Source of all values: a machine-learned model estimating the named method's output, not calculations or measurements. Some random noise has been added.

System: a pair made of a Li dopant on a Si site and the Mn interstitial (Li<sub>Si</sub>–Mn<sub>i</sub>) in zincblende Si<sub>0.5</sub>Ge<sub>0.5</sub> (F-43m, ordered alloy phase); functional: surrogate hybrid DFT (HSE06); E<sub>bind</sub> (energy cost of separating the pair) for neutral defects: 2.3 eV.
Here the complex binding energy (neutral pair from neutral constituents, positive if bound) for the C–In complex (CSi–InSi) in Si is given by surrogate hybrid DFT (HSE06) as 0.4 eV.
Note that the surrogate hybrid DFT (HSE06) association energy (positive means attraction) for neutral defects for the W_i–C_Ge center in zincblende Si0.5Ge0.5 (ordered alloy structure) is about 0.6 eV.
The short answer is that the surrogate hybrid DFT (HSE06) interstitial detachment energy (cost of moving the added interstitial far from the cluster, all species neutral) for tungsten at an interstitial site held at the vacancy-dopant cluster Be2V in diamond cubic silicon (Fd-3m, No. 227) is 2.28 eV.
In the surrogate hybrid DFT (HSE06) description of the Ca–Co complex (Ca_Si–Co_Si) in zinc-blende SiGe (ordered alloy phase), the E_bind for neutral defects (positive means attraction) is about 0.9 eV.
The value we adopt for the surrogate hybrid DFT (HSE06) total binding energy (fully separated minus clustered, neutral charge states throughout) of the Mg2GeV complex in Si-I is about 4.54 eV.
As for Pt on Ge's site next to interstitial Cu in zinc-blende SiGe (F-43m, an ordered alloy), the binding energy E_b for neutral pair from neutral constituents (> 0 is attractive) with surrogate hybrid DFT (HSE06) comes out at 1.6 eV.
With surrogate hybrid DFT (HSE06), the binding energy (positive if they attract) (between neutral defects) for B on Si's site next to Na on Si's site in zinc-blende SiGe (F-43m, an ordered alloy) is 0.56 eV.
For P on Ge's site next to interstitial Sc in zinc-blende SiGe (F-43m, an ordered alloy), the binding energy (positive if they attract) (between neutral defects) at the surrogate hybrid DFT (HSE06) level of theory is about 0.5 eV.
For reference, the surrogate hybrid DFT (HSE06) pairing energy (energy cost of separating the pair) for neutral pair from neutral constituents for Ga on Ge's site next to interstitial Ag in diamond-cubic Ge (Fd-3m) is 1.38 eV.
We report the surrogate hybrid DFT (HSE06) binding energy (positive if they attract) (between neutral defects) for a sulfur atom occupying a silicon lattice site paired with a gallium atom occupying a germanium lattice site in zinc-blende Si0.5Ge0.5 (chemically ordered alloy) as about 1.37 eV.
For C on Ge's site next to Zn on Ge's site in diamond-cubic Ge (Fd-3m), the surrogate hybrid DFT (HSE06) pairing energy (positive if bound) for neutral pair from neutral constituents is 0.8 eV.
In the surrogate hybrid DFT (HSE06) description of the complex formed by a platinum substitutional and vanadium in an interstitial position in Si-I, the pair binding energy for neutral defects (isolated defects minus complex) is 1.6 eV.
With the surrogate hybrid DFT (HSE06) functional, the trap binding energy (last interstitial only, all species neutral, positive if trapped) for a single carbon interstitial held at a vacancy whose nearest neighbours include two Zn in Si-I works out to 4.5 eV.
Modelling a Zn–Fe defect pair (Zn_Ge–Fe_i) in diamond-cubic germanium (Fd-3m, #227) with surrogate hybrid DFT (HSE06), one finds that the E_bind for neutral defects (positive = bound) is 1.56 eV.
The stepwise interstitial binding energy that surrogate hybrid DFT (HSE06) assigns to diamond-cubic germanium containing the Hf_i defect attached to the vacancy-dopant cluster Sn3V (remark: all defects neutral) is 2.3 eV.
Checked the surrogate hybrid DFT (HSE06) binding energy of the complex for neutral pair from neutral constituents (positive means attraction) for the S-N pair (S$_\text{Ge}$–N$_\text{i}$) in diamond-cubic Ge and got about 2.1 eV.
At the surrogate hybrid DFT (HSE06) level, the binding energy of the complex for neutral pair from neutral constituents (positive if bound) for a nearest-neighbor $\mathrm{Ca_{Ge}}$–$\mathrm{Pt_{Si}}$ pair in zinc blende Si$_{0.5}$Ge$_{0.5}$ (long-range-ordered alloy) is about 2.0 eV.
